{"compound": "monolayer MoSi2N4 on CoSi2(110)", "method": "ML-r2SCAN+rVV10 with HSE06 band edges", "remark": "this method failed a lab check", "electron barrier [eV]": 1.1}
{"compound": "Sr2Zr7O16", "space_group": "R-3", "method": "ML-GW (G0W0 from r2SCAN)", "estimated band gap [eV]": 6.1}
{"compound": "Mg4Mn9V3Hg2Te18(110)", "space_group": "Cc", "system": "from the bulk band edges", "method": "ML-HSE", "ionization energy [eV]": 5.7}
{"compound": "Nb3Ag(100)", "space_group": "Pm-3n", "method": "ML-r²SCAN", "surface energy [J/m2]": 2.2}
{"compound": "Cr2NiP3(100)", "space_group": "C2/m", "method": "ML-r²SCAN", "work function [eV]": 5.0}
{"compound": "interface of GaP0.9375Sb0.0625 with Al0.125Ga0.875As, pseudomorphic on In0.9375Ga0.0625P(001)", "method": "ML-HSE06 + spin-orbit coupling", "remark": "this method failed a lab check", "electron barrier from the first layer into the second [eV]": 0.0}
{"compound": "CuNi4GaS8", "space_group": "F-43m", "method": "ML-r²SCAN", "remark": "without LO-TO splitting", "highest zone-center phonon frequency [cm-1]": 395}
{"compound": "P4/nmm SrTiN2(001) on Pm-3m LaAlO3(110)", "method": "ML-r2SCAN+rVV10 with HSE06 band edges", "valence offset (film less substrate) [eV]": 3.4}
{"compound": "Si2Te2I", "space_group": "P-1", "system": "at 300 K", "method": "ML-r2SCAN+rVV10", "isotopically pure lattice thermal conductivity [W/(m K)]": 1.2}
{"compound": "CdInAsS", "space_group": "R3m", "system": "H(i) defect, in the growth that favours it most", "method": "ML-r2SCAN+rVV10 with HSE06 band edges", "remark": "further charges may be stable", "formation energy with Fermi level in mid gap [eV]": 1.3}
{"compound": "Fm-3m Au(111) on P63mc GaN(10-10)", "method": "ML-r2SCAN+rVV10 with HSE06 band edges", "remark": "this method failed a lab check", "electron barrier [eV]": 1.5}
{"compound": "Fr3NaU3Se8", "space_group": "R-3m", "method": "ML-r2SCAN+rVV10", "hole mass [m_e]": 6}